ML-DFT (r2SCAN) gives the (110) surface of Ag3PSe4 [P-43n] an ionization energy of 5.26 eV.

ML-DFT (r2SCAN) predicts that the (110) surface of KFeO2 [P213] has an ionization energy of 3.89 eV.

ML-DFT (r2SCAN) gives the (101) face of ZnSc2Te4 [Pnma] an ionization energy of 5.22 eV.

ML-DFT (r2SCAN) predicts that the (111) face of CrTi23O48 [P1] has an ionization energy of 6.48 eV.

ML-DFT (r2SCAN) gives the (123) face of scandium niobate [I4_1/a] an ionization energy of 7.61 eV.

ML-DFT (r2SCAN) gives the (101) face of Ti2WO7 [P2/c] an ionization energy of 8.13 eV.

ML-RPBE gives the (10-10) face of KBeBi [P-6m2] an ionization energy of 2.79 eV.

ML-r2SCAN+rVV10 gives the (0001) face of Na2CaS2 [R-3m] an ionization energy of 3.33 eV.